| formula | space group | method | states at the Fermi level [per eV per atom] |
|---|---|---|---|
| Hf<sub>3</sub>TiCu<sub>2</sub> | P4mm | ML-DFT (r2SCAN) | 0.480 |
| Sc2Fe5GaB2 | P4/mbm | ML-DFT (r2SCAN) | 0.564 |
| Y<sub>2</sub>Cu<sub>3</sub>PtFe<sub>4</sub> | P-4m2 | ML-DFT (r2SCAN) | 0.605 |
| BaMn<sub>3</sub>Cu<sub>7</sub>SnPt<sub>4</sub>Rh<sub>2</sub> | Pmma | ML-DFT (r2SCAN) | 0.380 |